# Predictions of a model fitted to DFT

RhTe2 contact to single-layer ZrNCl
functional: ML-r2SCAN+rVV10
unrelaxed separation energy per unit area: 0.22 J m⁻²

tetragonal In2SnGeBi(001) [I41/amd, #141]
functional: ML-r2SCAN+rVV10
E_surf: 0.52 J m⁻²